# Values estimated by a neural network (not calculations)

[ML-r2SCAN+U+rVV10 and HSE06] β-NiO₂H₂: electronic permittivity = 3.06
[ML-HSE] orthorhombic ordered Mg₇Sn₀.₁₂₅Si₀.₈₇₅N₆ (space group No. 22): electronic permittivity = 4.51